Within ML-r2SCAN, Ca₄VFe₂Ni₅ (#10) is found to have an intraband plasma frequency of 2.21 eV.